Machine-learning estimates for possibly hypothetical materials (not simulated directly).

ML-r²SCAN+rVV10 run on TiS₂ (0001) [P-3m1] on top of Rb₃AuO (110) [Pm-3m] (remark: this method failed a lab check) finished: work of separation = 0.70 J/m²
ML-DFT (r2SCAN) run on TiTa₃N₆ [Cmm2, no. 35] finished: bulk modulus = 286 GPa
ML-DFT (r2SCAN) run on a-Si–Sr–O–N (27.7 at.% Si, 11.9 at.% Sr, 46.5 at.% O and 13.9 at.% N) (remark: a learned potential made the glass) finished: formation energy = -2.59 eV/atom
ML-r²SCAN+rVV10 with HSE06 band edges run on P4/mbm YB4(100) on R-3 TiNb3O6(10-11) (remark: this method failed a lab check) finished: electron barrier = 0.43 eV
ML-DFT (r2SCAN) run on crystalline ReTi/a-HfSiO₄ (remark: a learned potential made the glass; this method failed a lab check) finished: effective work function = 4.25 eV
ML-r²SCAN+rVV10 with HSE06 band edges run on WB (001) [I4₁/amd]/BaO (100) [Fm-3m] (remark: this method failed a lab check) finished: electron barrier = 0.80 eV
ML-r²SCAN with HSE06 band edges run on Y₂Si₂O₇ [P2₁/c, no. 14], chlorine at the oxygen position (Cl_O) (remark: further charges may be stable) finished: transition level above valence band (0/-1) = 5.33 eV
ML-hybrid DFT (HSE06) run on (001) CsPO₃NH₃ surface [P2₁/c, no. 14], from the bulk band edges finished: ionization energy = 6.62 eV
ML-hybrid DFT (HSE06) run on NaMnIn₂I₆ [R3, no. 146] finished: estimated band gap = 1.17 eV
ML-r²SCAN with HSE06 band edges run on Ga₂AsSb (001)/LaSn₃ interface (remark: this method failed a lab check) finished: electron barrier = -0.12 eV
ML-DFT (r2SCAN) run on ScZn₁₁Ga [C2/m, no. 12] finished: bulk modulus = 95 GPa
ML-HSE06 + SOC run on Al0.125Ga0.875As/Si0.53125Ge0.40625Sn0.0625 on Ge(110) (remark: this method failed a lab check) finished: electron barrier from the first layer into the second = -0.20 eV